Task: estimate the ML model of a dielectric-dependent hybrid + SOC result for NaSbO3/Y0.5Bi0.5Sc0.75Lu0.25O3 on LaInO3(001) (remark: this method failed a lab check).
Answer: conduction-band offset (second layer minus the first layer) 2.81 eV

Q: What does ML-r2SCAN with HSE06's shift give for a-Hf0.63Ta0.18Zr0.13Ge0.06O2.09 (remark: a learned potential made the glass; this method failed a lab check)?
A: The predicted Tauc gap is 5.01 eV.

Task: estimate the ML-r2SCAN+rVV10 with HSE06 band edges result for cubic ScNiSb(110)/trigonal MgAl2C2(0001).
Answer: valence-band offset (film minus the substrate) 0.86 eV

Task: estimate the ML-HSE06 result for SbZn(NH3)4(SON)3 (C2/m).
Answer: predicted band gap 4.32 eV

Task: estimate the ML-r²SCAN result for Pb2Tb3Te6 (C2/m).
Answer: intrinsic resistivity at 300 K 73 uOhm cm

Q: What does ML-r2SCAN+rVV10 give for Li3Cd3Se2SBr3 (P3m1)?
A: The CBM effective mass is 0.28 m₀.

Task: estimate the ML-r2SCAN+rVV10 result for CuMgNiCoSe4 (R3m).
Answer: rigidity modulus 30.2 GPa

Q: What does ML-r2SCAN with HSE06 band edges give for Cd on the Ag site in AgCd2InS4 (I-42m) (remark: further charges may be stable)?
A: The (+/0) thermodynamic transition level above the valence band edge is 1.72 eV.

Task: estimate the ML-r2SCAN+rVV10 with HSE06 band edges result for orthorhombic BaTiO3(100)/trigonal CuScS2(11-20).
Answer: valence-band offset (film minus the substrate) -2.78 eV

Task: estimate the ML-r2SCAN+U result for V9O26 (P2/c).
Answer: CBM effective mass 6.8 m₀

Task: estimate the ML-r2SCAN+rVV10 result for amorphous Al35La35Sr30 oxide (remark: a learned potential made the glass).
Answer: formation energy relative to the pure elements -3.40 eV/atom

Task: estimate the ML-HSE06 + SOC result for the InGaAs (In fraction 0.25)/AlGaAs (Al fraction 0.375) heterojunction on GaAs0.25P0.75(001) (remark: this method failed a lab check).
Answer: conduction-band offset (second layer minus the first layer) 0.33 eV